Estimates, from a fitted model

For each compound: ML-estimated room-temperature thermal conductivity [W m⁻¹ K⁻¹]; ML-estimated Debye temperature [K]; ML-estimated thermal expansion coefficient α [ppm/°C]; ML-estimated fusion temperature [kelvin]
AgGa5S8 | 1.92, 287, 8.3, 1300
CdCo2Se4 | 2.29, 254, 10.7, 1200
Co3SnP7 (No. 11) | 10.1, 544, 8.4, 1400
Ti0.207Sn0.8S2 | 1.63, 270, 11.7, 1100
Rb3VSe4 | 0.73, 141, 31.0, 990
Sc0.3Yb1.7Si2O7 | 4.00, 508, 4.6, 2100
Al3AgSe5 | 1.06, 242, 8.1, 1400
Cl6N6P4Pb (No. 198) | 1.63, 235, 19.6, 630